Surrogate-model predictions (not first-principles results):

Formula & Functional & Result \\
\hline
I4/mmm ZrH2(101) on Pnma PtSi(101) & ML-r²SCAN+rVV10 & contact potential difference Φ(ZrH$_{2}$) − Φ(PtSi) -1.3 eV \\
P4/mmm MnGa(001) on P42/mnm RuO2(110) & ML-r²SCAN+rVV10 & contact potential difference Φ(MnGa) − Φ(RuO$_{2}$) -1.6 eV \\
Pm$\bar{3}$m PdCu$_{3}$(111) on top of Fd$\bar{3}$m LaMg$_{2}$(100) & ML-r²SCAN+rVV10 & contact potential difference Φ(PdCu$_{3}$) − Φ(LaMg$_{2}$) 1.8 eV \\
R32 trinickel diselenide (10$\bar{1}$1) on top of P4$_{2}$/mnm tantalum dioxide (110) & ML-r²SCAN+rVV10 & contact potential difference Φ(Ni$_{3}$Se$_{2}$) − Φ(TaO$_{2}$) 0.8 eV \\
Cmmm Nb$_{5}$B$_{6}$(010) on top of Fm$\bar{3}$m platinum(111) & ML-r²SCAN+rVV10 & contact potential difference Φ(Nb$_{5}$B$_{6}$) − Φ(Pt) -1.7 eV \\
Cmmm Nb$_{5}$B$_{6}$(010) on top of Pm$\bar{3}$m TmIn$_{3}$(110) & ML-r²SCAN+rVV10 & contact potential difference Φ(Nb$_{5}$B$_{6}$) − Φ(TmIn$_{3}$) 0.1 eV \\
I4/mmm Gd2BiO2(001) on Pm-3m ScAl3(110) & ML-r²SCAN+rVV10 & contact potential difference Φ(Gd$_{2}$BiO$_{2}$) − Φ(ScAl$_{3}$) 0.6 eV \\
Fm-3m Co2FeGa(111) on Fm-3m LaH2(111) & ML-r²SCAN+rVV10 & contact potential difference Φ(Co$_{2}$FeGa) − Φ(LaH$_{2}$) 1.7 eV \\